Predictions of a model fitted to DFT for known or invented materials.

ML-r²SCAN+rVV10 predicts that the (100) surface plane of SnBi2Te4 in Pbam (from the bulk band edges) has an E_vac − E_VBM of 4.64 eV.

ML-HSE06 hybrid DFT predicts that the (0001) surface of Li2CaNiS3 in R3m (from the bulk band edges) has an E_vac − E_VBM of 4.83 eV.